Surrogate-model predictions

Formula & Functional & Remark & Ideal work of separation [J/m²] \\
\hline
C2/m Ni3Sn4(20-1)/I-42m V3S(101) & surrogate r2SCAN+rVV10 & - & 2.76 \\
Im-3m W(110)/C2/m Nb2Se(001) & surrogate r2SCAN+rVV10 & - & 2.52 \\
C49-structured TiSi2(001) covered by Ni(001) & surrogate r2SCAN+rVV10 & this method has passed no lab check, and failed one on pairs that react & 4.49 \\
P4/mmm CoPt(001)/Pnnm FeP2(001) & surrogate r2SCAN+rVV10 & this method failed a lab check: work of separation & 3.82 \\
Ia-3 Y2O3(110)/Pnma LaLuO3(001) & surrogate r2SCAN+rVV10 & - & 1.49 \\
Fm-3m Co(110)/Fm-3m TbN(100) & surrogate r2SCAN+rVV10 & this method failed a lab check: work of separation & 2.57 \\
P-42_1c Pd4S(001)/R-3m Bi2Te2Se(0001) & surrogate r2SCAN+rVV10 & this method failed a lab check: work of separation & 1.52 \\
Im-3m Mo(110)/I4_1/amd TiO2(112) & surrogate r2SCAN+rVV10 & this method failed a lab check: work of separation & 1.93 \\
I4/mmm TaNi2(112) on Pm-3m KZnF3(100) & surrogate r2SCAN+rVV10 & this method failed a lab check: work of separation & 2.25 \\
Fd-3m Ge(110) on R-3m KSmS2(10-14) & surrogate r2SCAN+rVV10 & - & 0.58 \\
P4/mbm Hf3Ge2(100)/Im-3m V(110) & surrogate r2SCAN+rVV10 & - & 3.72 \\
R-3c Ni3C(11-23)/I4_1/amd Sn(110) & surrogate r2SCAN+rVV10 & - & 2.74 \\
I4/mmm In(001) on I4/mcm Nb5Si3(110) & surrogate r2SCAN+rVV10 & - & 2.72 \\
P-3m1 Ti2O(10-10)/F-43m ZnSe(110) & surrogate r2SCAN+rVV10 & this method failed a lab check: work of separation & 2.41 \\
P4mm BaTiO3(100)/Cmcm AgCuS(010) & surrogate r2SCAN+rVV10 & - & 0.55 \\
Pm-3m BaNbO3(100) on R-3m HgIn(10-14) & surrogate r2SCAN+rVV10 & - & 1.07 \\
Cmmm Ta5B6(010) on C2/c LaNbO4(110) & surrogate r2SCAN+rVV10 & this method failed a lab check: work of separation & 1.25 \\
Pnma TiB(210)/Fm-3m La(111) & surrogate r2SCAN+rVV10 & - & 2.7 \\
P6_3/mmc VP(10-10)/Fm-3m PbSe(100) & surrogate r2SCAN+rVV10 & this method failed a lab check: work of separation & 0.76 \\
Zr-terminated SrZrO3(010) covered by Ta(110) & surrogate r2SCAN+rVV10 & this method failed a lab check: a work of adhesion's change between two substrates & 1.98 \\
P4_2/mnm CoGa3(001)/P4/nmm TaMoN(001) & surrogate r2SCAN+rVV10 & - & 1.9 \\
Pm-3m TmAu(111) on P63/mmc Nb4AlC3(0001) & surrogate r2SCAN+rVV10 & - & 3.2 \\
Im-3m W(111) on I4/mcm V5Si3(110) & surrogate r2SCAN+rVV10 & - & 5.13 \\
Be(0001) on Ta2Si(101) (CuAl2 structure) & surrogate r2SCAN+rVV10 & this method has passed no lab check, and failed one on pairs that react & 3.59 \\
Fd-3m LaRh2(111)/P6_3/mmc MoS2(0001) & surrogate r2SCAN+rVV10 & this method failed a lab check: work of separation & 1.51 \\
LaAlO3(10−14) covered by K(110) & surrogate r2SCAN+rVV10 & this method failed a lab check: a work of adhesion's change between two substrates & 0.58 \\
Immm V3B4(001)/P4_2/mnm TaO2(101) & surrogate r2SCAN+rVV10 & - & 3.85 \\
P63/mmc Ru(10-10) on Pm-3m Cu3Au(100) & surrogate r2SCAN+rVV10 & - & 4.1 \\
Be(0001) on C(111) (diamond structure) & surrogate r2SCAN+rVV10 & this method failed its lab check & 0.95 \\
Fm-3m NiSi2(110)/Fdd2 Y3Ge5(011) & surrogate r2SCAN+rVV10 & - & 1.64 \\
Fm-3m Ni(100)/Cmcm BaZnOS(010) & surrogate r2SCAN+rVV10 & this method failed a lab check: work of separation & 1.64 \\
I4_1/amd YVO4(100)/I4_1/amd TbAsO4(100) & surrogate r2SCAN+rVV10 & - & 1.65 \\